These calculated values have been blurred a little, so none is exact.

The table lists the approximate r2SCAN with HSE06 band edges φ_Bp for the Ni3Ga/6H-SiC(000-1) interface (remark: this method failed its lab check) as 2.0 eV.
According to approximate r2SCAN+rVV10 with HSE06 band edges, the φ_Bp for the tetragonal Ta3B2(100)/tetragonal AlInAs2(100) [zincblende (110)] interface (remark: this method failed a lab check: a barrier's change between two metals on one substrate) equals about 1.5 eV.
[approximate r2SCAN with HSE06 band edges] The φ_Bp for the Pt2Ga3/ZnO(000-1) interface (remark: this method failed its lab check) is 2.82 eV.
Entry for the CaF2-type NiSi2(110)/wolframite-type InNbO4(110) interface (remark: this method failed a lab check: a barrier's change between two metals on one substrate): approximate r2SCAN+rVV10 with HSE06 band edges φ_Bp = 3.50 eV.
In this work, the φ_Bp for an Ir electrode on a-HfO2 (remark: a learned potential made the glass; doubtful) at the approximate r2SCAN with HSE06 band edges level is about 3.43 eV.
